Predictions of a model fitted to DFT for known or invented materials

crystal	symmetry	system	method	remark	E(+/0) - E_VBM [eV]
MgSnAsP	I212121	Pr dopant on a Mg site	ML-r2SCAN+rVV10 with HSE06 band edges	further charges may be stable; 4f levels left out	1.66
SrY2O4	Fd-3m	Zr on Y's site	ML-r2SCAN with HSE06 band edges	further charges may be stable	4.90
Sc2MnMo3O14	Cm	vacancy on the O sublattice	ML-r2SCAN with HSE06 band edges	further charges may be stable	3.26
ordered Mg0.5Cd0.5Te	P-4m2	Tb dopant on a Cd site	ML-r2SCAN+rVV10 with HSE06 band edges	further charges may be stable; 4f levels left out	2.32
Be2SnGeAs4	I-4	S dopant on an As site	ML-hybrid DFT (HSE06)	further charges may be stable	0.86
ε-GaSe	-	I dopant on a Se site	ML-r2SCAN+rVV10 with HSE06 band edges	further charges may be stable	1.31
GeSe2	P21/c	Br dopant on a Se site	ML-hybrid DFT (HSE06)	further charges may be stable	1.46
diamond (C)	-	monovacancy	ML-hybrid DFT (HSE06)	further charges may be stable	0.93
Sr2VN3	C2/c	Mo dopant on a vanadium site	ML-r2SCAN with HSE06 band edges	further charges may be stable	2.31
Cs4Rb4Ge3PdS4O8	P-1	Si on O's site	ML-r2SCAN with HSE06 band edges	further charges may be stable	1.29
ordered Rb0.5K0.5Te	Pmc21	Ba dopant on a K site	ML-hybrid DFT (HSE06)	further charges may be stable	1.36
LuVO4	I41/a	F on O's site	ML-hybrid DFT (HSE06)	further charges may be stable	2.42
Cu2GaAlO4	P-3m1	Rh dopant on a Cu site	ML-r2SCAN with HSE06 band edges	further charges may be stable	0.85
Li2Ag2MgBeSi2S8	P1	Al on Li's site	ML-r2SCAN+rVV10 with HSE06 band edges	further charges may be stable	2.41
HgIn4P4S	R3m	La on Hg's site	ML-r2SCAN+rVV10 with HSE06 band edges	further charges may be stable	1.16
Ba4Ti3O10	Fmm2	C on O's site	ML-hybrid DFT (HSE06)	further charges may be stable	2.60